# Learned estimates of DFT results for known or invented materials (not calculations)

[ML-r²SCAN] hexagonal Hf4Pd3 (space group P6/mmm), (Pd_Hf + Hf_Pd) defect complex, charge: 0: formation energy of a close antisite pair = 1.62 eV